# Estimates from a network trained on simulations for known or invented materials (not simulated directly)

| Crystal | Space group | Method | States at Fermi level [per eV per atom] |
|---|---|---|---|
| hexagonal intermetallic Hf2NbSnMg4 | P-6m2 | ML-r²SCAN | 0.55 |